Every entry in this file is a machine-learned estimate of what the listed functional would return, not a calculated or measured result. Some random noise has been added.

Question: For an interstitial Co atom and a single Ti interstitial in adjacent positions in the germanium lattice, what is the binding energy (energy released when two neutral defects form a neutral pair) in surrogate HSE06? Answer: 1.4 eV.
In the surrogate r2SCAN description of a layer of Ag(001) on a substrate of Ta-ended Ta2AlC(0001) (211 MAX structure) with Ti impurities at 1.4e15 cm⁻² sandwiched between them (remark: not checked against measurements), the relaxed work of separation (cost per unit area of detaching the film, with the impurity on the more favourable face) is 2.9 J/m².
Method: surrogate r2SCAN; property: relaxed work of separation; structure: the Ni(111)/TaN-ended ε-TaN-type TaN(11-21) junction incorporating 1.9e14 H atoms per square centimetre (remark: not checked against measurements); value: 3.1 J/m².
For reference, the surrogate HSE06 neutral-state binding energy for the first-neighbour pair formed by the Ru_i defect and Pt on the Si sublattice in Si is 1.48 eV.
Evaluating the neutral-pair binding energy (positive when the pair is more stable than its separate neutral parts) for a pair of adjacent defects in SiGe, ordered as zinc blende (the real alloy is random) comprising substitutional Pd on the Ge site and Co at an interstitial site with surrogate HSE06 gives 1.74 eV.
